Surrogate-model predictions (not calculations)

Cu3Tc/amorphous HfO2 interface by ML-DFT (r2SCAN) (remark: a learned potential made the glass; this method failed a lab check) -> effective work function (EWF) 4.02 eV
Li3VS4 (P-43m) by ML-hybrid DFT (HSE06) -> predicted E_gap 2.97 eV
BeIn4 (Imma), (001) surface by ML-DFT (r2SCAN) -> surface energy σ 0.38 J/m^2
Ag4AuCa (F-43m, #216), (331) slab by ML-RPBE -> ΔE_ads(CO) at the RPBE level -0.48 eV
Ag2SSnTe2 (Cmc2_1, #36), (111) slab by ML-DFT (r2SCAN) -> IP 5.26 eV
Cs2PbF6 (P-3m1) by ML-DFT (r2SCAN) (remark: without LO-TO splitting) -> highest optical phonon frequency at Γ 510 1/cm
FePd5Rh2 (Pbam, #55) by ML-hybrid DFT (HSE06) -> predicted E_gap 0.00 eV
Lu2O12S3 (P1, #1) by ML-DFT (r2SCAN) -> clamped-ion permittivity ε_∞ computed with the r2SCAN functional 2.47
KO2Tl (R-3m, #166), hydrogen in an interstitial position (H_i) by ML-r²SCAN with HSE06 band edges (remark: further charges may be stable) -> E(+/0) - E_VBM 2.06 eV
AlIrO6Pd (Cmcm, #63) by ML-r²SCAN+U -> bare plasma frequency ω_pl 0.97 eV
BeCu6W (P4/mmm, #123) by ML-DFT (r2SCAN) -> incompressibility 175 GPa
Al2Mo3Si4 (C2, #5) by ML-DFT (r2SCAN) -> predicted E_gap 0.00 eV